Estimates, from a fitted model

Columns: ML-estimated highest optical phonon frequency [cm⁻¹]; ML-estimated bulk modulus [gigapascals]
Rb2TeWC3: 1400 25
Cd0.9Ni0.1: 160 64
Ba2As0.2V1.8O7: 950 55
Zn4P6ON12: 1200 160
LiTb4V3O14: 900 110
Cr2Cd3Si3O12: 950 170
K4O6: 920 31
LiKS5: 540 16
Fe2CCl2: 960 33
SrSn(GeO3)3: 920 100
CaMg3Si8: 430 63
K6Mg5CdAs6: 290 31
monoclinic Ti6Cl10Se7 [P2_1/m]: 410 26
Ba2AgIO6: 690 90
K2PtN2: 1000 38
PdBaO2: 590 76
Ba2NaClO6: 840 72
Cr2GeW2Se8: 330 64
YLa3B4O12 [R32]: 1300 130
SrHSe2: 1700 26
tetragonal KCNTe [I4/mcm]: 2000 15
MgZnF4: 560 90
Al2CdFe2Te7: 330 32
NiAs2O5: 900 66